Estimated by a model fitted to DFT

1. C222_1 Y3TaO7 (010) on top of I4/mmm CaO2 (001): surrogate r²SCAN+rVV10 work of separation 1 J/m²
2. Fm-3m PmPo (100) on top of Fm-3m CdO (100): surrogate r²SCAN+rVV10 (remark: this method failed a lab check: work of separation) work of separation 1.5 J/m²
3. P63/mmc Co(0001) on Cmcm ZrSi(010): surrogate r²SCAN+rVV10 work of separation 3.8 J/m²
4. P6_3/mmc Ru (10-10) on top of I4/mmm La2O2Te (101): surrogate r²SCAN+rVV10 (remark: this method failed a lab check: work of separation) work of separation 1.3 J/m²
5. Pm-3m PaIr3 (111) on top of P-62m Pd2Ge (11-21): surrogate r²SCAN+rVV10 work of separation 3.4 J/m²
6. P4/mmm NbIr (100) on top of I-42d MgSiAs2 (100): surrogate r²SCAN+rVV10 (remark: this method failed a lab check: work of separation) work of separation 3.2 J/m²
7. Pnnm In4Te3 (010) on top of Pnnm CaCl2 (110): surrogate r²SCAN+rVV10 work of separation 0.2 J/m²
8. Pm-3m TiRe (100) on top of Pnma YCuS2 (100): surrogate r²SCAN+rVV10 (remark: this method failed a lab check: work of separation) work of separation 2 J/m²
9. Fm-3m YP (100) on top of Pnma Sb2Se3 (100): surrogate r²SCAN+rVV10 (remark: this method failed a lab check: work of separation) work of separation 0.5 J/m²
10. Cmce Ga(111) on Fm-3m Cu(111): surrogate r²SCAN+rVV10 work of separation 2.5 J/m²
11. CaWO4 (112) covered by Os (0001): surrogate r²SCAN+rVV10 (remark: this method failed a lab check: a work of adhesion's change between two substrates) work of separation 0.9 J/m²
12. P6/mmm ZrB2 (0001) on top of Amm2 BaTiO3 (010): surrogate r²SCAN+rVV10 (remark: this method failed a lab check: work of separation) work of separation 2.4 J/m²